# Approximate values from a learned model for real and hypothetical materials (not calculations)

compound; space group; functional; remark; result
a-Al21.5Ca11Si8.1O59.4; -; ML-DFT (r2SCAN); a learned potential made the glass; static dielectric constant 8.4
Co3Ge10H12Mn5Ni2O18; P3; ML-r2SCAN+U; without LO-TO splitting; highest zone-center phonon 2836 cm-1